Output of a DFT surrogate for known or invented materials (not calculations):

At the ML-r2SCAN meta-GGA level, Ni/Mo site exchange in orthorhombic intermetallic MoNi (Pmma, orthorhombic) (charge: 0) shows an energy to exchange two nearby atoms of 1.34 eV.

At the ML-r2SCAN meta-GGA level, the (112) surface of FePtP (P4/nmm) shows a work function of 4.84 eV.